ML-r²SCAN+rVV10 with HSE06 band edges gives monolayer α-In2Se3 (tetrahedral In down) on Co(10-10) (remark: this method failed a lab check) a φ_Bn of 0.20 eV. ML-r²SCAN gives Gd₂KSbO₆ (C2/m) a m_h* of 4.1 m_0. ML-r²SCAN+rVV10 predicts that CsPCl₄ (C2/m) has a m_h* of 5.0 m_0. ML-r²SCAN+rVV10 predicts that the (112̄0) FeCu₅S₄ surface (R3m) has a valence band maximum below the vacuum level of 5.28 eV. ML-r²SCAN predicts that Ca2Mg2PuSi3O12 (I-42d) has a compression modulus of 136 GPa. ML-r²SCAN gives Ni₃Ti/HfSiO₄ (remark: a learned potential made the glass; this method failed a lab check) an eWF of 4.31 eV. ML-r²SCAN with HSE06 band edges gives substitutional arsenic on the selenium site in Pd₃Ta₂Se₈ (Pbam) (remark: further charges may be stable) a (0/-1) CTL above the VBM of 0.46 eV. an ML model of a learned potential predicts that amorphous Ge₁₈As₆Se₄₆Te₃₀ has a specific mass of 4.56 g/cc. ML-r²SCAN+U+rVV10, with HSE06's ε∞ gives Cu₂SrO₃ (Pmmn) a static ε_r of 10.4. ML-r²SCAN+rVV10 with HSE06 band edges predicts that MgSiN₂ (120) (Pna2₁) on an As₂Te₃ (001) (C2/m) substrate has a valence-band edge of MgSiN₂ above that of As₂Te₃ of -1.61 eV. ML-HSE gives interstitial Br in TlTaOBr4 (C2) (remark: further charges may be stable) a (+1/0) CTL above the VBM of 1.33 eV. ML-r²SCAN+rVV10 gives CoAl (110) in contact with TiO₂ (101) (anatase type) (remark: this method failed a lab check) an interfacial work of separation of 1.09 J m⁻². ML-r²SCAN gives K2LiCoH6 (Pnnm) (remark: without LO-TO splitting) a highest Γ-point phonon frequency of 1870 1/cm. ML-HSE gives amorphous 91Ga₂O₃–9La₂O₃ (mol%) (remark: a learned potential made the glass) a predicted electronic gap counting tail states of 4.27 eV. ML-r²SCAN predicts that Pt₂CuBa₇O₁₂ (R3c) has a m_h* of 9.6 m_0. an ML model of a dielectric-dependent hybrid + spin-orbit coupling predicts that the Sr₀.₅Pb₀.₅Hf₀.₅Ge₀.₅O₃–AgTaO₃ heterointerface, coherently strained to (001)-oriented CaHf₀.₇₅Ti₀.₂₅O₃ (remark: this method failed a lab check) has a conduction-band edge of AgTaO₃ above that of Sr₀.₅Pb₀.₅Hf₀.₅Ge₀.₅O₃ of -1.16 eV. ML-r²SCAN predicts that the (101̄0) AlFe₃Y₂ surface (P6₃/mmc) has a work function Φ of 3.13 eV. ML-r²SCAN+rVV10 predicts that the (101̄3) Ta₄AgS₈ surface (P6₃mc) has a work function Φ of 5.12 eV. ML-r²SCAN0 predicts that Al₂SrO₄ (R3̄) (remark: without LO-TO splitting) has a highest Γ-point phonon frequency of 971 1/cm. ML-r²SCAN gives InGa2Sb9O27 (C2) a predicted electronic band gap of 1.55 eV. ML-r²SCAN predicts that Si (111) with a HfPd₃ overlayer, with segregated Ti has an interfacial energy γ of 0.51 J m⁻². ML-r²SCAN gives InAlP₂ (110) with a HfNi₂Ga overlayer an interfacial energy γ of 0.43 J m⁻². ML-HSE predicts that Mn₂SrN₂ (I4/mmm) has a high-frequency relative permittivity of 8.4. ML-r²SCAN+rVV10 predicts that amorphous 59.4SiO₂–29Ta₂O₅–11.6CaO (mol%) (remark: a learned potential made the glass) has a Young modulus of 72 GPa.